- Na2InAlSn4 (space group C2): ML-DFT (r2SCAN) conduction-band effective mass 0.236 m0
- monoclinic InGa3N4 (space group Cm), N-site S (S(N)): ML-hybrid DFT (HSE06) (remark: further charges may be stable) acceptor level (0/-1) above Ev 2.57 eV